Wherever a method is named below, the value is a machine-learned estimate of what it would give, not a calculation or measurement. Some random noise has been added.

Modelling As occupying one Te site as a nearest neighbour of substitutional Ti on the Cd site in CdTe (F-43m) (remark: all defects neutral) with ML-HSE06, one finds that the pairwise binding energy is about 1.96 eV.
For a system consisting of the Zn-on-Sc substitution and one Bi atom in place of a host O atom side by side in Sc2O3, the ML-HSE06 binding energy (energy released when two neutral defects form a neutral pair) is 2.6 eV.
Within the ML-HSE06 approximation, the pair binding energy for a pair of adjacent defects in Hf0.5Zr0.5O2 in hafnia's polar orthorhombic form, with Hf and Zr in alternate (001) planes comprising the Y_Zr substitutional defect and one W atom in an interstitial position (remark: all defects neutral) takes the value 5.08 eV.
In the ML-HSE06 description of a vacant O site directly beside Mo at a site normally held by Zr in ZrSiO4, the pair binding energy (energy of the isolated neutral defects minus that of the neutral pair) is 3.2 eV.
According to ML-HSE06, the binding energy (separated minus paired, all defects neutral) for an extra Mn atom between lattice sites immediately neighbouring a single Al interstitial in rhombohedral LaAlO3 equals about 1.7 eV.
The ML-HSE06 prediction for the pair binding energy (energy of the isolated neutral defects minus that of the neutral pair) of a complex of one F atom in place of a host O atom and Au on the Hf sublattice at nearest-neighbour separation in Hf0.5Zr0.5O2 in hafnia's polar orthorhombic form, with Hf and Zr in alternate (001) planes is 4.38 eV.
For Na on the Zr sublattice directly beside Cl at a site normally held by O in monoclinic ZrO2, the binding energy (separated minus paired, all defects neutral) at the ML-HSE06 level of theory is 5.7 eV.
Next is the Si vacancy and one Sc atom in place of a host Si atom on neighbouring sites in hafnon, HfSiO4, where ML-HSE06 puts the association energy (energy released on pairing, with all species neutral) at about 1.3 eV.
The pairing energy (isolated neutral defects minus neutral pair, positive if bound) obtained with ML-HSE06 for a pair of adjacent defects in Cu2O (Pn-3m) comprising the Al interstitial and one N atom in an interstitial position is 4.21 eV.
Turning to a defect pair in monolayer MoSe2 with Si at a site normally held by Se next to one Pd atom adsorbed on the sheet, the ML-HSE06 binding energy (neutral pair relative to its separate neutral parts, positive if bound) amounts to 2.4 eV.
Going by ML-HSE06, the pair dissociation energy (energy needed to split the neutral pair into isolated neutral defects) for Li at a site normally held by B and the Sb_N substitutional defect on neighbouring sites in bulk hexagonal BN should be 4.6 eV.
Result for a pair of adjacent defects in BN (F-43m) comprising one Sb atom in place of a host B atom and Au substituting for B, ML-HSE06 level, defect-pair binding energy (all species neutral, positive for attraction): about 4.36 eV.
The predicted pair binding energy (neutral charge states, negative if unbound) for the 1NN complex of As substituting for P with one N atom in an interstitial position in InP (F-43m), using ML-HSE06, is 0.8 eV.
Our ML-HSE06 estimate of the neutral-pair binding energy for interstitial Au directly beside an empty O lattice site in HfSiO4 is 6.52 eV.
The ML-HSE06 data give the defect-pair binding energy (all species neutral, positive for attraction) for MgO containing the Bi_O substitutional defect and interstitial Fe as nearest neighbours as 6.07 eV.
Within ML-HSE06, the pair binding energy (neutral charge states, negative if unbound) for a complex of an extra Cu atom between lattice sites and substitutional As on the Ce site at nearest-neighbour separation in fluorite CeO2 comes to 2.2 eV.
Next is the first-neighbour pair formed by the Pd-on-La substitution and one Sb atom in place of a host O atom in hexagonal La2O3, where ML-HSE06 puts the binding energy (drop in energy from two distant neutral defects to one neutral pair) at about 3.08 eV.
In the case of a single H atom replacing O immediately neighbouring C occupying one O site in ZnO, the defect-pair binding energy (all species neutral, positive for attraction) from ML-HSE06 is about 0.5 eV.
